Estimates for ideal, clean interfaces

Crystal  Functional  Remark  Work of separation [J/m²]
NaCl-type ThGe(100) grown on WC-type MoP(0001)  ML-r2SCAN+rVV10  -  3.56
cubic Rb2TeCl6(100) grown on cubic Li3Sb(100)  ML-r2SCAN+rVV10  -  0.84
tetragonal CuInSe2(101) grown on tetragonal ThOS(001)  ML-r2SCAN+rVV10  -  0.32
cubic LiCl(100) grown on tetragonal Cu2ZnSnSe4(001)  ML-r2SCAN+rVV10  -  0.34
bcc Mo(110) grown on cubic Laves phase ZrW2(100)  ML-r2SCAN+rVV10  -  5.36
interface between Ag(001) and W2B(101) (CuAl2 type)  ML-r2SCAN+rVV10  this method has passed no lab check, and failed one on pairs that react  2.98
marcasite-type CuSe2(001) grown on tetragonal Sr4As2O(001)  ML-r2SCAN+rVV10  this method failed a lab check: work of separation  1.26
orthorhombic IrGe(001) grown on orthorhombic PdSe2(001)  ML-r2SCAN+rVV10  this method failed a lab check: work of separation  1.19
monoclinic ZnV2O6(001) grown on α-SrBr2(100)  ML-r2SCAN+rVV10  -  0.97
monoclinic NdNbO4(010) grown on orthorhombic InPO4(011)  ML-r2SCAN+rVV10  -  1.17
α-Ti3SiC2(0001) grown on rhombohedral RbLaSe2(10-14)  ML-r2SCAN+rVV10  this method failed a lab check: work of separation  1.43
interface between Al(111) and Mo5Si3(101) (W5Si3 type)  ML-r2SCAN+rVV10  this method has passed no lab check, and failed one on pairs that react  3.33
Pm-3m KZnF3(100) on P4/nmm LaSF(101)  ML-r2SCAN+rVV10  -  1.08
orthorhombic RuGa2(001) grown on cubic InP(111)B  ML-r2SCAN+rVV10  -  1.93
rhombohedral KHoS2(0001) grown on cubic InP(111)A  ML-r2SCAN+rVV10  -  0.48
cubic BaF2(111) grown on β-Zr2N2S(0001)  ML-r2SCAN+rVV10  -  0.55
C15 YRh2(100) grown on hcp Os(10-11)  ML-r2SCAN+rVV10  -  4.57
trigonal TiTe2(0001) grown on zircon-type HfSiO4(101)  ML-r2SCAN+rVV10  this method failed a lab check: work of separation  0.47
orthorhombic Cu2GeTe3(121) grown on hexagonal Nb3Te4(10-10)  ML-r2SCAN+rVV10  -  0.93
cubic InP(110) grown on cubic CuCl(110)  ML-r2SCAN+rVV10  -  0.6
cubic TiW(111) [bcc (111)] grown on trigonal BeF2(10-11)  ML-r2SCAN+rVV10  this method failed a lab check: work of separation  1.28
hexagonal NbB2(0001) grown on orthorhombic Al4CO4(110)  ML-r2SCAN+rVV10  this method failed a lab check: work of separation  1.51
I4/mcm Ir3Si(110) on R-3m CaCN2(01-12)  ML-r2SCAN+rVV10  this method failed a lab check: work of separation  1.35
fcc Au(111) grown on tetragonal Rb2HgO2(001)  ML-r2SCAN+rVV10  this method failed a lab check: work of separation  0.39